Crystal	Theory	Remark	Result
Ga(010) on Pt-ended PtCoO2(0001) (delafossite structure)	ML-r²SCAN+rVV10	this method failed a lab check	work of interfacial separation per unit area 4.8 J/m^2
Re(0001)/Hf-terminated SrHfO3(101)	ML-r²SCAN+rVV10 with HSE06 band edges	-	E_c − E_F at the interface 2.6 eV